However they are worded, all statements below give machine-learned estimates of the named method's results, not calculations or measurements. Some random noise has been added.

Applied to Ta(110) deposited over H at a dose of 5.9e14 cm^-2 on C54-structured TiSi2(010) (remark: not checked against measurements), ML-r²SCAN gives the relaxed work of separation as 3.6 J/m2.
At the ML-r²SCAN level, the relaxed work of adhesion for TiN(001)/baddeleyite-structured ZrO2(-111) with a sheet density of 1.1e15 S atoms per cm² between film and substrate (remark: not checked against measurements) is 0.06 J/m2.
For reference, the ML-r²SCAN work of separation for an interface holding 0.42 ML of O between Rh(001) and bixbyite-structured In2O3(110) (remark: not checked against measurements) is 0.7 J/m2.
Our ML-r²SCAN+rVV10 estimate of the relaxed adhesion energy (work per area to split the interface, minimized over which surface keeps the impurity) for the Au(111)/B-terminated TiB2(0001) interface after the addition of an amount of N equivalent to 1/4 ML (remark: this method has passed no lab check, and failed one on pairs that react) is 1.20 J/m2.
With ML-r²SCAN+rVV10, the impurity-modified work of separation for the Ta(110)/Al-terminated Ti2AlN(0001) junction incorporating Si at a coverage of 0.40 ML (remark: this method has passed no lab check, and failed one on pairs that react) is about 2.81 J/m2.
